1. Cu$_{2}$HfY$_{3}$ (space group P4mm): ML-r²SCAN estimated band gap including spin-orbit coupling 0.00 eV
2. SrNi12Co6 (space group R-3m): ML-r²SCAN ε$_{2}$ at 5 eV excluding the intraband (Drude) term 4.69
3. InZr2TaO8 (space group P-1): ML-r²SCAN estimated band gap including spin-orbit coupling 3.91 eV
4. Ir$_{2}$CuGaY$_{2}$ (space group Pnma): ML-r²SCAN lowest-energy plasmon 14.3 eV
5. GeTa$_{2}$O$_{6}$ (space group P2$_{1}$/c), N atom occupying an O lattice site (N$_\text{O}$): ML-r2SCAN with HSE06 band edges (remark: further charges may be stable) donor ionization energy (+1/0) 2.59 eV
6. Fm$\bar{3}$m SrS (100)/P6$_{3}$mc CdS (10$\bar{1}$0) heterojunction: ML-r2SCAN+rVV10 with HSE06 band edges CBO (SrS relative to CdS) 1.17 eV
7. CoLa$_{2}$BaSe$_{5}$ (space group I4/mcm), 300 K: ML-r²SCAN wavenumber below which vibrational modes carry 90% of the heat current 116 cm-1
8. NpBiBa$_{2}$O$_{6}$ (space group P1): ML-r²SCAN highest infrared-active longitudinal optical mode frequency 663 cm-1
9. Au$_{4}$Pt$_{4}$AgMg$_{3}$ (space group P6$_{3}$/mmc): ML-r²SCAN resistivity × MFP along the best axis 14.2 ×10⁻¹⁶ Ω m²
10. V2Cr3Ge (space group P63/mmc): ML-r²SCAN ρ$_{0}$ × λ 22.9 ×10⁻¹⁶ Ω m²
11. CrNa$_{2}$O$_{3}$ (space group Cc), 300 K: ML-r2SCAN+U median speed of heat-carrying phonons 3.12 km s⁻¹
12. Cu$_{3}$NiP$_{4}$ (space group Pm): ML-r²SCAN C$_{abs}$/V of a small sphere in water (400–700 nm) 15.7 μm²/μm³
13. CoGe$_{9}$S$_{7}$ (space group R$\bar{3}$m): ML-r²SCAN position of the reflectivity dip 528 nm
14. LuLiO$_{2}$ (space group I4$_{1}$/amd): ML-r2SCAN with spin–orbit coupling valence-band spin-splitting strength α$_{v}$ 0.0000 eV Å
15. interface between Tl (0001) and VSi-terminated V$_{3}$Si (001): ML-r2SCAN+rVV10 (remark: this method failed a lab check) work of adhesion (lesser of the work of separation and twice the metal surface energy) 0.92 J/m²
16. Nb$_{4}$GaN$_{2}$Al (space group P$\bar{6}$m2): ML-r²SCAN R at λ = 550 nm 51.5 %
17. NiSbAsO$_{6}$ (space group P$\bar{3}$1c), 300 K: ML-r2SCAN+U phonon thermal conductivity κ$_{ph}$ in grains of size 100 nm 8.3 W/mK
18. LuKCs$_{2}$Br$_{6}$ (space group Fm$\bar{3}$m): ML-r2SCAN+rVV10 maximum phonon gap 53 cm-1
19. RbTlPdTeO5 (space group P21/m): ML-r²SCAN Young's modulus 42.6 GPa
20. UMgCaO$_{5}$ (space group C2/c): ML-r2SCAN shifted to the HSE06 gap with spin–orbit coupling lowest photon energy with direct absorption coefficient α$_{dir}$ ≥ 10 μm⁻¹ 4.93 eV
21. YTi2Rh2 (space group I4/mmm): ML-r²SCAN R at λ = 450 nm 44.9 %
22. S$_{28}$H$_{10}$Cl$_{10}$ (space group P$\bar{1}$): ML-r2SCAN with spin–orbit coupling CB spin splitting 0.0 meV
23. AlRu$_{5}$Zr$_{2}$B$_{2}$ (space group P4/mbm): ML-r²SCAN density of states at the Fermi level with spin-orbit coupling 0.577 per eV per atom
24. Fm$\bar{3}$m MgO (100)/I$\bar{4}$ Cu$_{2}$ZnSnSe$_{4}$ (001) heterojunction: ML-r2SCAN+rVV10 with HSE06 band edges CBO (MgO relative to Cu$_{2}$ZnSnSe$_{4}$) 3.84 eV
25. Sr$_{3}$Sb$_{2}$O$_{7}$ (space group I4/mmm): ML-r²SCAN ε$_{2}$ at 0.75 eV excluding the intraband (Drude) term 2.55
26. La2InPt2 (space group P4/mbm): ML-r²SCAN width of the energy range where the principal components of Re ε differ in sign 0.000 eV
27. GdRb$_{2}$CsSb$_{2}$Br$_{16}$ (space group P$\bar{3}$m1): ML-r2SCAN+rVV10 estimated band gap including spin-orbit coupling 0.86 eV
28. Mo$_{3}$Lu$_{2}$O$_{12}$ (space group Pba2): ML-r2SCAN+U energetic preference for ferromagnetism over the lowest-lying alternative ordering 0 meV per magnetic atom
29. amorphous Si84Mg16 oxynitride with 15% N: ML-r2SCAN+rVV10 (remark: a learned potential made the glass) mean cationic coordination number ⟨CN⟩ 4.08
30. Cd$_{2}$Ba$_{2}$O$_{3}$ (space group C2/m): ML-r2SCAN shifted to the HSE06 gap estimated onset–gap separation (E$_{onset}$ − E$_{gap}$) 0.306 eV
31. SrCaBeSbP (space group Cmc21): ML-r2SCAN with spin–orbit coupling CB spin splitting 0.0 meV
32. RuLi$_{3}$O$_{4}$ (space group P2/c): ML-HSE birefringence Δn 0.280